| compound | symmetry | system | functional | remark | result |
|---|---|---|---|---|---|
| Cu2HgSiSe3S | Cm | F on S's site, in the growth that favours it most | ML-r2SCAN with HSE06 band edges | further charges may be stable | midgap formation energy 1.07 eV |
| Mg$_{3}$Tl$_{2}$SiP$_{8}$ | P$\bar{1}$ | - | ML-r²SCAN | without LO-TO splitting | top zone-centre optical mode 501 1/cm |